ML-RPBE gives a (001) slab of AlLa2Ge2 in #71 an adsorption energy of Cl by RPBE of -2.49 eV.

ML-RPBE predicts that a (110) slab of Hf4Ge in #2 has a surface energy of 1.59 J/m2.

ML-HSE06 on a learned potential's paths gives Rb migration by the vacancy mechanism in Rb2CeO3 in C2/m (charge: -1, path: the easiest) a migration barrier of 0.49 eV.

ML-r²SCAN gives SnC2O6 in #14 an estimated band gap of 3.79 eV.